These calculated values have been blurred a little, so none is exact

* θ-Al2O3, Al monovacancy as a nearest neighbour of one N atom in place of a host O atom: approximate HSE06 (remark: N_O–v_Al(+4) may not be converged; N_O–v_Al can rearrange into a lower defect) +4/+3 thermodynamic level below the CBM 6.25 eV